Machine-learning estimates, not calculations

ML-estimated HSE06 predicts that the tellurium–iodine complex (Te_As–I_As) in B3 AlAs has an E_bind (isolated defects minus complex) for (I_As–Te_As)^3+ from I_As^2+ + Te_As^+ of -0.67 eV.

ML-predicted HSE06 predicts that Sb on C's site next to Sc on C's site in C [Fd-3m] has an E_bind (isolated defects minus complex) for n-type limit, E_F = E_c of 0.69 eV.

estimated HSE06 gives the fluorine–copper complex (F_i–Cu_Al) in theta-Al2O3 an E_bind (isolated defects minus complex) for (Cu_Al–F_i)^+ from Cu_Al^0 + F_i^+ of 0.65 eV.

surrogate HSE06 predicts that the nickel–manganese complex (Ni_i–Mn_i) in 4H-SiC [P63mc] has an E_bind (isolated defects minus complex) for E_F = E_v + E_g/2 of 0.89 eV.

surrogate HSE06 gives the nickel–cadmium complex (Ni_i–Cd_Ce) in ceria (CeO2) [Fm-3m] an E_bind (isolated defects minus complex) for (Cd_Ce–Ni_i)^2- from Cd_Ce^2- + Ni_i^0 of 0.91 eV.

ML-estimated HSE06 predicts that Sc on Mg's site next to interstitial Ni in MgO [Fm-3m] has an E_bind (isolated defects minus complex) for p-type limit, E_F = E_v of -1.52 eV.

surrogate HSE06 gives the bromine–beryllium complex (Br_O–Be_Ga) in beta-Ga2O3 [C2/m] an E_bind (isolated defects minus complex) for neutral pair from neutral constituents of 4.33 eV.

ML-HSE06 gives interstitial Cl next to interstitial Li in wurtzite GaN [P63mc] an E_bind (isolated defects minus complex) for neutral pair from neutral constituents of 1.55 eV.

ML-predicted HSE06 predicts that Be on In's site next to Ca on In's site in bixbyite In2O3 [Ia-3] has an E_bind (isolated defects minus complex) for (Be_In–Ca_In)^- from Be_In^0 + Ca_In^- of 0.44 eV.

ML-estimated HSE06 predicts that the nitrogen–silver complex (N_i–Ag_Al) in wurtzite AlN [P63mc] has an E_bind (isolated defects minus complex) for (Ag_Al–N_i)^0 from Ag_Al^- + N_i^+ of 1.78 eV.

surrogate HSE06 predicts that a vacancy of O next to interstitial Zn in wurtzite ZnO [P63mc] has an E_bind (isolated defects minus complex) for E_F = E_v + E_g/2 of 0.13 eV.

ML-predicted HSE06 predicts that the chromium–indium complex (Cr_i–In_Ge) in diamond-cubic Ge [Fd-3m] has an E_bind (isolated defects minus complex) for (In_Ge–Cr_i)^+ from In_Ge^- + Cr_i^2+ of 0.82 eV.